Ga1 Nb1 Pm1 Rh1 (space group Pmmm, orthorhombic)
functional: ML-DFT-r2SCAN
universal elastic anisotropy index: 1.3

H8 Hg4 N2 O2 S1 (space group P-1, triclinic)
functional: ML-r2SCAN+rVV10
universal elastic anisotropy index: 3